## MgAu2SnN4 (space group Pc)
ML-DFT-r2SCAN results
electronic permittivity by r2SCAN: 8

## Cs2Zn9Ag3F23 (space group C2)
ML-DFT-HSE06 results
electronic permittivity: 2.4

## Si15C17 (space group Pm)
ML-DFT-r2SCAN results
electronic permittivity: 6.7

## Pr2Cu2O5 (space group C2/m)
ML-DFT-HSE06 results
electronic permittivity: 5.0

## RbSr(BH4)3 (space group Pna21)
ML-DFT-HSE06 results
electronic permittivity: 2.4

## Mn2Tl2O3 (space group I2_13)
ML-DFT-HSE06 results
electronic permittivity: 7.4

## Li3LaAs2 (space group Pmn2_1)
ML-DFT-r2SCAN results
electronic permittivity by r2SCAN: 10

## TlTaSi3O9 (space group P-6c2)
ML-DFT-r2SCAN results
electronic permittivity: 3.1

## In4SnTe4 (space group P-42_1c)
ML-DFT-HSE06 results
electronic permittivity: 11

## Ba5Sr2O9(O2) (space group C2/c)
ML-DFT-HSE06 results
electronic permittivity: 3.3

## Mg2AlTaO6 (space group R3)
ML-r2SCAN+U and HSE06 results
electronic permittivity: 3.6

## SrCaTi2O6 (space group Pmc2_1)
ML-DFT-r2SCAN results
electronic permittivity: 5.5

## Sr10Co2Fe3Mo5O30 (space group P-1)
ML-r2SCAN+U and HSE06 results
electronic permittivity: 5.7

## Zn3Mn9O16 (space group P-4m2)
ML-DFT-HSE06 results
electronic permittivity: 4.6

## NaNdGeO4 (space group Pbcn)
ML-DFT-r2SCAN results
electronic permittivity: 3.3

## AgAuSc2O4 (space group P-3m1)
ML-DFT-r2SCAN results
electronic permittivity: 6.0